Surrogate-model predictions

| Compound | Method | Remark | Interfacial work of separation [J/m^2] |
|---|---|---|---|
| P63/mmc TiSe(10-10) on Pm-3m Sr3BiN(110) | estimated r²SCAN+rVV10 | this method failed a lab check: work of separation | 0.6 |
| Pt2Te3 (0001) with a Sm (0001) overlayer | estimated r²SCAN+rVV10 | - | 1.96 |
| ZnCN2 (110) with an YOF (0001) overlayer | estimated r²SCAN+rVV10 | - | 0.49 |
| cubic GaN (100) with a NaBr (100) overlayer | estimated r²SCAN+rVV10 | - | 0.58 |
| BaGeF6 (11-20) with a SnS2 (0001) overlayer | estimated r²SCAN+rVV10 | - | 0.2 |
| SrAgP (10-10) with a Ti3AlN (110) overlayer | estimated r²SCAN+rVV10 | this method failed a lab check: work of separation | 2.23 |
| PrOI (001) with a B (11-20) overlayer | estimated r²SCAN+rVV10 | - | 0.33 |
| Pm-3n Nb3Au(110) on Pm-3m PdCu3(110) | estimated r²SCAN+rVV10 | - | 4.67 |
| P63/mmc Tc(10-11) on I4/mmm In(101) | estimated r²SCAN+rVV10 | - | 3.12 |
| B-terminated aluminium diboride-type TaB2 (0001)/V (110) interface | estimated r²SCAN+rVV10 | this method has passed no lab check, and failed one on pairs that react | 5.68 |
| Pm-3n Nb3Pt(100) on Pm-3m YAg(100) | estimated r²SCAN+rVV10 | - | 3.51 |
| KPrO2 (10-14) with a LuIr2 (100) overlayer | estimated r²SCAN+rVV10 | this method failed a lab check: work of separation | 1.35 |
| F-43m BeTe(110) on Pca21 HfO2(110) | estimated r²SCAN+rVV10 | - | 0.86 |
| SrTiN2 (001) with a CaO (100) overlayer | estimated r²SCAN+rVV10 | - | 0.59 |
| Pm-3m TmTl(110) on Pm-3m YAg(110) | estimated r²SCAN+rVV10 | - | 2.2 |
| P6/mmm AlB2(10-11) on P63mc CdSe(0001)A | estimated r²SCAN+rVV10 | this method failed a lab check: work of separation | 0.67 |
| NaF (100) with a HoN (100) overlayer | estimated r²SCAN+rVV10 | - | 0.55 |
| NaI (100) with a HfN (100) overlayer | estimated r²SCAN+rVV10 | this method failed a lab check: work of separation | 0.58 |
| W5Si3-type W5Si3 (101)/Li (110) interface | estimated r²SCAN+rVV10 | this method has passed no lab check, and failed one on pairs that react | 2.31 |
| Cs2Se3 (110) with a WP2 (010) overlayer | estimated r²SCAN+rVV10 | this method failed a lab check: work of separation | 0.52 |
| Bi(0001) on IrO2(110) (rutile structure) | estimated r²SCAN+rVV10 | this method has passed no lab check, and failed one on pairs that react | 1.21 |
| perovskite CaSnO3 (001) with a NaMgF3 (001) overlayer | estimated r²SCAN+rVV10 | - | 2.19 |
| LaZn (110) with an Ag3Sn (100) overlayer | estimated r²SCAN+rVV10 | - | 1.93 |
| PbSe (100) with a Sn (101) overlayer | estimated r²SCAN+rVV10 | this method failed a lab check: work of separation | 0.65 |